Rough figures, taken from calculations and perturbed at random.

System: P-62m Pd2Si(11-21) on I4122 CdAs2(110) (remark: this method failed a lab check: a barrier's change between two metals on one substrate); functional: approximate r2SCAN+rVV10 with HSE06 band edges; Schottky barrier Φp: about 0.32 eV.
If you need the Schottky barrier Φp for TaSi2 on InGaP2(110) (remark: this method failed a lab check: a barrier's change between two contacts on one III–V crystal; this method failed a lab check: a barrier's change between two nitrides or other such compounds on Si or Ge), approximate r2SCAN with HSE06 band edges gives about 0.7 eV.
Property: Schottky barrier Φp; system: the W2B/AlGaSb2(001) interface (remark: this method failed its lab check); approximate r2SCAN with HSE06 band edges value: 0.15 eV.
Approximate r2SCAN+rVV10 with HSE06 band edges | a tetragonal Mo2N(001) contact to tetragonal CuAlTe2(001) (remark: this method failed a lab check: a barrier's change between two metals on one substrate) | Schottky barrier Φp | about -0.05 eV
